Estimates for ideal, clean interfaces

formula  functional  remark  result
PtCoO2(01-12) with a Pt2Si(112) overlayer  ML-r2SCAN+rVV10  -  separation work 2.04 J m⁻²
Ta2C(10-10) with a Ti8C5(01-12) overlayer  ML-r2SCAN+rVV10  -  separation work 4.42 J m⁻²
P63mc ZnO(0001)A on F-43m SiC(111)B  ML-r2SCAN+rVV10  -  separation work 5.83 J m⁻²
ZnRh2O4(100) with a cubic TaN(100) overlayer  ML-r2SCAN+rVV10  this method failed a lab check: work of separation  separation work 3.24 J m⁻²
V8N(100) with a Sb(0001) overlayer  ML-r2SCAN+rVV10  -  separation work 2.21 J m⁻²
MgSb2O6(001) with a HfSe2(0001) overlayer  ML-r2SCAN+rVV10  -  separation work 0.32 J m⁻²
FeNi3(111) with a Na(110) overlayer  ML-r2SCAN+rVV10  -  separation work 1.52 J m⁻²
KNbO3(100) with a NaYS2(10-14) overlayer  ML-r2SCAN+rVV10  -  separation work 0.46 J m⁻²
Bi2Ti4O11(20-1) with an ε-GaSe(0001) overlayer  ML-r2SCAN+rVV10  -  separation work 0.21 J m⁻²
Ag2SeO4(111) with a Ni3S2(10-11) overlayer  ML-r2SCAN+rVV10  this method failed a lab check: work of separation  separation work 0.88 J m⁻²
LaRu2(111) with a Ti2C(111) overlayer  ML-r2SCAN+rVV10  -  separation work 3.04 J m⁻²
Pnma IrGe(001) on P-421c Pd4S(110)  ML-r2SCAN+rVV10  -  separation work 3.2 J m⁻²
BaMg2P2(0001) with a MoSi2(110) overlayer  ML-r2SCAN+rVV10  this method failed a lab check: work of separation  separation work 1.66 J m⁻²
Ba2TiO4(010) with a MoSi2(101) overlayer  ML-r2SCAN+rVV10  this method failed a lab check: work of separation  separation work 1.06 J m⁻²
Fm-3m Pt(110) on R-3 NaBiO3(0001)  ML-r2SCAN+rVV10  this method failed a lab check: work of separation  separation work 1.76 J m⁻²
Be(0001) on a MnP-structured IrSi(011) substrate  ML-r2SCAN+rVV10  this method has passed no lab check, and failed one on pairs that react  ideal work of separation (W_sep) 2.86 J m⁻²
TbN(100) with a CoGe(110) overlayer  ML-r2SCAN+rVV10  this method failed a lab check: work of separation  separation work 1.92 J m⁻²
SrMg2As2(0001) with an In6S7(100) overlayer  ML-r2SCAN+rVV10  -  separation work 0.68 J m⁻²
NaMgAs(001) with a FeAl3Si2(100) overlayer  ML-r2SCAN+rVV10  this method failed a lab check: work of separation  separation work 0.71 J m⁻²
Ag3AsS3(11-20) with a Ni2In3(01-11) overlayer  ML-r2SCAN+rVV10  this method failed a lab check: work of separation  separation work 1.26 J m⁻²
I41md NbP(001) on Pbcn Rh2O3(100)  ML-r2SCAN+rVV10  this method failed a lab check: work of separation  separation work 4.52 J m⁻²
R-3m KDyS2(10-14) on P4/nmm PbBrF(001)  ML-r2SCAN+rVV10  -  separation work 0.5 J m⁻²
ZrSi(001) with a PtCoO2(0001) overlayer  ML-r2SCAN+rVV10  -  separation work 5.83 J m⁻²
BaS3(001) with a Tc(0001) overlayer  ML-r2SCAN+rVV10  this method failed a lab check: work of separation  separation work 2.88 J m⁻²